Calculated results with some random noise added

Formula, System, Method, Transition level below conduction band (0/-2) [eV]
monoclinic HfO2, Ti substituting for Hf adjacent to H in an interstitial position (Ti_Hf–H_i), approximate HSE06 hybrid DFT, 0.78